1. Co3Ti2Si4O14 in No. 5: ML-r2SCAN+U hole mass 19.5 m_e
2. C2PBr9 in No. 166: ML-r2SCAN+rVV10 hole mass 3.2 m_e
3. Rb2CuVI6 in No. 22: ML-r2SCAN+U+rVV10 hole mass 1.63 m_e
4. C16H14Cl3N3O in No. 2: ML-r2SCAN+rVV10 hole mass 9.6 m_e
5. Rb2PrInCl6 in No. 14: ML-r2SCAN+rVV10 hole mass 1.47 m_e
6. Cs3NdCl6 in No. 57: ML-r2SCAN+rVV10 hole mass 7.9 m_e
7. K4Sr3GeTe10O21 in No. 2: ML-r²SCAN hole mass 4.0 m_e
8. Ag2SnPbCl6 in R3: ML-r2SCAN+U+rVV10 hole mass 2.21 m_e
9. Ca2NH in No. 166: ML-HSE06 with spin-orbit coupling where it matters, averaged at 300 K, over all directions mean hole mass in HSE06 5.2 mₑ
10. CuZnV2O7 in No. 82: ML-r²SCAN hole mass 10.0 m_e
11. PrBO3 in Pnma: ML-r²SCAN hole mass 1.98 m_e
12. Na4CrNbTe2O12 in No. 1: ML-r²SCAN hole mass 6.2 m_e
13. Mg4HgS5 in No. 36: ML-r2SCAN+rVV10 hole mass 1.86 m_e
14. Ge2Bi2S7 in No. 44: ML-r2SCAN+rVV10 hole mass 1.49 m_e
15. Pb26H48Cl2P2Pd in No. 1: ML-r2SCAN+rVV10 hole mass 1.48 m_e
16. Ba2CaTe2PbCl12 in No. 15: ML-r²SCAN hole mass 7.2 m_e
17. Na4SnBr6 in No. 63: ML-r2SCAN+rVV10 hole mass 2.26 m_e
18. Cd3BeAl8O16 in P63mc: ML-r²SCAN hole mass 4.9 m_e
19. Cs2LiF3 in Cmcm: ML-r²SCAN hole mass 7.1 m_e
20. InGeF3 in No. 4: ML-r2SCAN+rVV10 hole mass 1.39 m_e
21. InC3F7Se2 in No. 3: ML-r2SCAN+rVV10 hole mass 2.58 m_e
22. Fe23O32 in No. 12: ML-r2SCAN+U hole mass 9.3 m_e
23. NaPO2F2 in No. 15: ML-r2SCAN+rVV10 hole mass 10.3 m_e
24. Nd2Ti2O5Se2 in No. 139: ML-r²SCAN hole mass 0.67 m_e
25. BaSn3S4 in No. 65: ML-r2SCAN+rVV10 hole mass 0.180 m_e
26. Ba2CaCr2O6 in I4/mmm: ML-r2SCAN+U hole mass 3.19 m_e
27. Sr4Ca6Cd10As10O5 in No. 12: ML-r2SCAN+rVV10 hole mass 0.41 m_e
28. PtN2O7 in No. 7: ML-r2SCAN+rVV10 hole mass 6.4 m_e
29. RbPrSiSe4 in No. 4: ML-r2SCAN+rVV10 hole mass 0.97 m_e
30. K6TcSn3Br15 in No. 12: ML-r2SCAN+rVV10 hole mass 1.91 m_e
31. YH4F·YH3 in No. 29: ML-r2SCAN+rVV10 hole mass 0.70 m_e
32. NaAgMoO4 in No. 74: ML-r²SCAN hole mass 4.0 m_e